Surrogate-model predictions

diamond (C), B–Fe complex (B_C–Fe_i) / estimated HSE (remark: shallow levels aren't counted) / transition level below conduction band (+1/0): 3.25 eV
theta-Al2O3, La–S complex (La_Al–S_O) / ML-predicted HSE (remark: shallow levels aren't counted) / transition level below conduction band (+4/+3): 6.19 eV